Calculated results with some random noise added

| crystal | space group | case | method | remark | result |
|---|---|---|---|---|---|
| wurtzite GaN | P63mc | F(N)-F(N) associate | approximate HSE06 | - | association energy (positive means attraction) for EF at midgap -1.41 eV |
| 4H-SiC | P63mc | B on Si's site next to P on Si's site | approximate HSE06 | - | association energy (positive means attraction) for neutral defects 3.6 eV |
| baddeleyite-type HfO2 | - | Ba(Hf)-V(O) associate | approximate HSE06 | the host may rearrange around Ba_Hf(0) | association energy (positive means attraction) for neutral defects 7.18 eV |
| monoclinic Ga2O3 | - | Ca(Ga)-H(i) associate | approximate HSE06 | - | association energy (positive means attraction) for (Ca(Ga)–H(i))^{+1} from Ca(Ga)^{0} + H(i)^{+1} 0.87 eV |